formula	space group	case	functional	remark	result
Ac6Ca2Rh6Sn3Y6	I4/mmm, no. 139	-	ML-r²SCAN	-	electrical resistivity at 300 K 101 micro-ohm cm
Al3CeFeSi	P21/m, no. 11	-	ML-r²SCAN	-	B0 86 GPa
O6Ta3Ti	R-3, no. 148	-	ML-r2SCAN, quasi-harmonic to first order	-	average linear CTE at 300 K (r2SCAN) 4.5 ×10⁻⁶ K⁻¹
Hf6N5	C2/m	(131) surface	an ML model of the study of adsorption in HSE06+D4 (starting from r2SCAN's structures)	-	adsorption energy ΔE_H calculated with HSE06+D4 -0.68 eV
(10-10) Al5Gd5Ir2Pd3 surface	P-62m, no. 189	-	ML-r²SCAN	-	surface energy σ 1.34 J/m2
AgCaScSe3	Cmcm, no. 63	-	ML-r²SCAN	-	estimated electronic band gap 1.24 eV
NiSi2(111)/single-layer TiS3 junction	-	-	ML-r2SCAN+rVV10	-	unrelaxed work of separation W_sep 0.62 J/m2
Br6InKMn2	P-1, no. 2	-	ML-r2SCAN+U+rVV10	-	ΔEf -1.23 eV atom⁻¹
Mn4O11Sc2Sr2	P-1, no. 2	-	ML-r2SCAN+U	without LO-TO splitting	highest phonon wavenumber at q = 0 (without LO–TO splitting) 699 cm-1
CaAu2Ge2	I4/mmm	-	ML-r²SCAN	-	Drude plasma energy ħΩ_p 5.82 eV
(001) Au2Ca2Ga surface	Immm, no. 71	-	ML-RPBE	-	DFT-RPBE adsorption energy E_ads of N 0.37 eV
VSn2/α-Ga2O3(0001) metal-semiconductor junction	-	-	ML-r2SCAN with HSE06 band edges	this method failed a lab check	Schottky barrier Φn 1.11 eV
Ir(111) on top of MnAl(001)	-	-	ML-r2SCAN+rVV10	this method failed a lab check	separation work 5.49 J/m2
Rh3Ba on amorphous HfO2	-	-	ML-r²SCAN	a learned potential made the glass	unrelaxed work of separation 1.97 J/m2
interface of β-In0.5Ga1.5O3 with β-Ga2O3, pseudomorphic on β-AlGaO3(−201)	-	-	an ML model of a dielectric-dependent hybrid + SOC	this method failed a lab check	CBO (second layer − the first layer) 0.27 eV
largely disordered ZrTi/a-HfO2 gate stack	-	-	ML-r²SCAN	a learned potential made the glass	unrelaxed work of separation 4.24 J/m2